Estimates for ideal, clean interfaces

cubic Cu3VS4 (100) on brownmillerite-type Ca2Al2O5 (110) by ML-r²SCAN+rVV10 -> interfacial work of separation 1.09 J/m2
rhombohedral RbHoSe2 (11-20) on trigonal Ac2O3 (01-11) by ML-r²SCAN+rVV10 -> interfacial work of separation 1.16 J/m2
orthorhombic HfGeTe4 (010) on tetragonal Si3Ge (112) [diamond structure (110)] by ML-r²SCAN+rVV10 -> interfacial work of separation 0.77 J/m2
tetragonal MnPd (110) on tetragonal AgAlSe2 (110) by ML-r²SCAN+rVV10 (remark: this method failed a lab check: work of separation) -> interfacial work of separation 1.5 J/m2
fluorite-type NiSi2 (110) on chalcopyrite CaGeN2 (110) by ML-r²SCAN+rVV10 (remark: this method failed a lab check: work of separation) -> interfacial work of separation 1.62 J/m2
fcc Au (110) on trigonal TiTe2 (0001) by ML-r²SCAN+rVV10 -> interfacial work of separation 1 J/m2
Fm-3m La(110) on P63/mmc Ti2GaC(10-10) by ML-r²SCAN+rVV10 -> interfacial work of separation 2.11 J/m2
tetragonal CuInS2 (110) on rhombohedral RbSmO2 (10-14) by ML-r²SCAN+rVV10 -> interfacial work of separation 0.8 J/m2
Pm-3m RuAl(110) on P-3m1 Hf2N2S(01-11) by ML-r²SCAN+rVV10 (remark: this method failed a lab check: work of separation) -> interfacial work of separation 2.19 J/m2
monoclinic Hf2Te (001) on rhombohedral Sb (0001) by ML-r²SCAN+rVV10 -> interfacial work of separation 0.58 J/m2
Fm-3m Cu(100) on P-6m2 WC(10-11) by ML-r²SCAN+rVV10 -> interfacial work of separation 3.51 J/m2
hexagonal Hf (0001) on bcc W (110) by ML-r²SCAN+rVV10 -> interfacial work of separation 5.04 J/m2
fluorite-type NiSi2 (111) on C15 MgCu2 (111) by ML-r²SCAN+rVV10 -> interfacial work of separation 2.84 J/m2
cubic SrHg (111) on tetragonal La2Pd2O5 (110) by ML-r²SCAN+rVV10 (remark: this method failed a lab check: work of separation) -> interfacial work of separation 1.8 J/m2
rhombohedral Ti5Al2C3 (0001) on cubic YB12 (110) by ML-r²SCAN+rVV10 -> interfacial work of separation 5.53 J/m2
P4/mbm Nb3Si2(110) on Pnma TiSi(001) by ML-r²SCAN+rVV10 -> interfacial work of separation 3.83 J/m2
P6/mmm AlB2(0001) on I4/mmm In(001) by ML-r²SCAN+rVV10 -> interfacial work of separation 1.27 J/m2
bcc Mo (111) on hexagonal NbN (10-11) by ML-r²SCAN+rVV10 -> interfacial work of separation 4.72 J/m2
Fm-3m Rh(110) on I4/mcm CuAl2(101) by ML-r²SCAN+rVV10 -> interfacial work of separation 4.97 J/m2
Cmc21 Ge2ON2(100) on Pm-3m PbTiO3(110) by ML-r²SCAN+rVV10 -> interfacial work of separation 2.84 J/m2
cubic HfN (100) on cubic Nb3Ge (100) by ML-r²SCAN+rVV10 -> interfacial work of separation 2.77 J/m2
F-43m NiMnSb(111) on R-3c Al2O3(0001) by ML-r²SCAN+rVV10 (remark: this method failed a lab check: work of separation) -> interfacial work of separation 1.94 J/m2
Fm-3m Au(110) on Pna21 CdP2(100) by ML-r²SCAN+rVV10 (remark: this method failed a lab check: work of separation) -> interfacial work of separation 1.46 J/m2
hexagonal Sr (0001) on trigonal GeO2 (10-10) by ML-r²SCAN+rVV10 (remark: this method failed a lab check: work of separation) -> interfacial work of separation 3.83 J/m2
hexagonal Pd2Si (11-21) on hexagonal LiPd (10-11) by ML-r²SCAN+rVV10 -> interfacial work of separation 2.86 J/m2
Sc (0001)/V-terminated aluminium diboride-structured VB2 (0001) interface by ML-r²SCAN+rVV10 (remark: this method has passed no lab check, and failed one on pairs that react) -> interfacial work of separation 3.76 J/m2
trigonal TiTe2 (0001) on chalcopyrite-type CuPN2 (110) by ML-r²SCAN+rVV10 (remark: this method failed a lab check: work of separation) -> interfacial work of separation 0.49 J/m2
Pnma PdGe(111) on P4/mmm CoPt(100) by ML-r²SCAN+rVV10 -> interfacial work of separation 3.53 J/m2
cubic HoTl (111) on hexagonal BeO (0001)A by ML-r²SCAN+rVV10 (remark: this method failed a lab check: work of separation) -> interfacial work of separation 2.17 J/m2
cubic LuRh2 (100) on cubic Cu3Au (110) by ML-r²SCAN+rVV10 -> interfacial work of separation 3.71 J/m2
cubic Co2MnSi (111) on bcc Ta (110) by ML-r²SCAN+rVV10 -> interfacial work of separation 4.86 J/m2
Pnma IrSi(011) on P4/nmm CaHBr(001) by ML-r²SCAN+rVV10 (remark: this method failed a lab check: work of separation) -> interfacial work of separation 0.29 J/m2